| Compound | Space group | Theory | Predicted band gap [eV] |
|---|---|---|---|
| KAl₂SbO₆ | P2/m | ML-HSE06 | 5.14 |
| CrSn₁₅Te₁₆ | I-4 | ML-HSE06 | 0.00 |